Estimates from a network trained on simulations for possibly hypothetical materials (not simulated directly):

compound & theory & remark & result \\
\hline
junction between CdS$_{0.75}$Te$_{0.25}$ and gallium antimonide, (110) orientation, at the in-plane lattice constant of Ge$_{0.90625}$Sn$_{0.09375}$ & ML-HSE06 with spin–orbit coupling & this method failed a lab check & barrier height for electrons going from the first layer to the second layer 0.52 eV \\
glassy Si$_{0.61}$Sc$_{0.27}$Ti$_{0.12}$O$_{1.266}$N$_{0.4}$ & an ML model of a learned potential & - & mass per unit volume 2.95 g/cc \\